Values estimated by a neural network for real and hypothetical materials.

barium metatantalate (120) [Pbam]; ML-DFT (r2SCAN); surface energy per unit area 0.96 J/m2
CaIn8Cu22Zn [P4/mmm], (111) surface; ML-RPBE; hydrogen adsorption energy calculated with the RPBE functional -0.30 eV
HgLa2Hf2N3 (10-12) [P6_3/mmc]; ML-DFT (LDA); E_vac − E_F 2.99 eV
Bi6SeO12 [R-3], Sr_Bi defect; an ML model of the study of a defect (r2SCAN, against HSE06's band edges) (remark: further charges may be stable); formation energy of the defect with the Fermi level at mid-gap, under growth conditions that favour it 0.61 eV
Ba8CoPt2Sb [P-3m1]; ML-DFT (r2SCAN); Drude plasma frequency 1.59 eV
BaIn2O4 [Fd-3m], V_O defect; ML-DD-RSH-CAM (remark: further charges may be stable); charge-state transition level (+1/0) referenced to the VBM 3.67 eV
Sc2WO6 [P42/mnm], at 300 K; ML-DFT (r2SCAN); isotopically pure lattice thermal conductivity 9.9 W m-1 K-1
Li2BaGeS4 [I-42m]; ML-hybrid DFT (HSE06); estimated band gap 3.30 eV
SbAsSe2S [P2_1]; ML-r2SCAN+rVV10; estimated band gap 1.42 eV
La6Zn5Te12Au [R3m]; ML-DFT (r2SCAN); Drude plasma frequency 1.38 eV
Mg3Mo7O24 [Pc], (011) surface, from the bulk band edges; ML-hybrid DFT (HSE06); VBM depth below vacuum 9.58 eV
a-Si20.1Al11.7Hf8.5O29.9N29.9; ML-DFT (r2SCAN) (remark: a learned potential made the glass); ε_s 10.6
TiC(100)/ML GeSe contact; ML-r2SCAN+rVV10 with HSE06 band edges (remark: this method failed a lab check); n-type Schottky barrier height 1.25 eV
a-Si-P-Ba-O (cation ratio Si:P:Ba = 68:25:7); ML-r2SCAN+rVV10 (remark: a learned potential made the glass); volumetric mass density 2.54 g/cm^3
InAs0.5P0.5/GaAs on GaAs0.625Sb0.375(001); ML-HSE06 + SOC (remark: this method failed a lab check); valence-band offset (InAs0.5P0.5 minus GaAs) -0.18 eV
Na2PtTeO6 [P-31c]; ML-r2SCAN+U and HSE06; electronic dielectric constant 3.59